Estimates, from a fitted model

# ML-estimated energy of formation [eV/atom]; ML-estimated Debye characteristic temperature [kelvin]; ML-estimated mean atomic volume [Å³]; ML-estimated thermal conductivity [W/(m K)]
Ag2 S2 Tl1: -0.19, 140, 22, 4.18
Mg4 O29 Rb6 Se6 Si2: -1.9, 370, 15.0, 1.35
LuSb7Te12: -0.27, 170, 32, 0.94
In2 S11 Te4: -0.20, 190, 25, 1.02
Cs2PbBr6: -1.4, 110, 36, 0.424
CaI1.98Br0.02: -1.9, 140, 41, 1.51
Cl2 Si1 Sr3: -1.7, 260, 31, 1.31
Br6 Na2 Zr1: -1.8, 150, 31, 0.77
Ge2 Ru1: -0.27, 440, 15.3, 6.1
F6 Se1: -1.6, 150, 14.8, 1.47
NaEu3GaReO10: -2.7, 390, 12.6, 2.30
Li1 Mg2: -0.06, 400, 22, 98
F32 H1 Na1 Rb3 Y9: -4.1, 360, 14.1, 1.89
Rh2 Zr1: -0.68, 330, 16.0, 12.5
F1 H1 Zn1: -1.3, 330, 11.3, 3.99
Al4.8Ga0.2Co2: -0.41, 580, 13.8, 14.3
Ca1 Ti3 (P21/c, no. 14): 0.05, 350, 22, 10.0
Cr1 Se2: -0.63, 250, 19.7, 7.7
CrN0.194H0.776: -0.18, 640, 8.0, 17.0
Br6 Rb2 Re1: -1.2, 120, 32, 0.65
Sr2CoMoS6: -1.3, 280, 21, 1.12
La4 Sb11: -0.78, 210, 30, 11.1
Fe1 Pb1: 0.16, 210, 19.9, 7.8
Co7 La2: -0.09, 240, 15.6, 10.2